| compound | space group | method | maximum sphere-projected spin moment [Bohr magnetons] |
|---|---|---|---|
| ZrTi9Fe2Ge2BiC9 | Cm, no. 8 | ML-DFT (r2SCAN) | 1.99 |